Estimated by a model fitted to DFT

A Si atom occupying a B lattice site neighboring a Sr atom occupying a B lattice site in h-BN (P6_3/mmc, hexagonal) was studied in ML-hybrid DFT (HSE06), where its pairing energy for Fermi level at the conduction band minimum (energy cost of separating the pair) equals 0.6 eV. Interstitial C neighboring interstitial Li in diamond cubic Si was studied in surrogate hybrid DFT (HSE06), where its pairing energy for neutral defects (energy cost of separating the pair) equals 1.34 eV. Within surrogate hybrid DFT (HSE06), a Zn atom occupying an Al lattice site neighboring interstitial Li in wurtzite AlN is found to have a pairing energy for neutral defects (energy cost of separating the pair) of 5.6 eV. Within ML-hybrid DFT (HSE06), a Sn atom occupying a Si lattice site neighboring interstitial H in beta-Si3N4 (P6_3/m, hexagonal) is found to have a pairing energy for (Sn_Si-H_i)^1+ from Sn_Si^0 + H_i^1+ (energy cost of separating the pair) of 0.1 eV.